1. MgBeS2 (Pmn21): ML-r2SCAN+rVV10 (remark: without LO-TO splitting) highest zone-center phonon frequency 570 cm-1